Machine-learning estimates, not calculations

At the ML-r²SCAN level, Zn migration by the interstitial mechanism in ZrSiO4 (I41/amd) (zircon-type, charge +2) shows a migration barrier of 0.06 eV.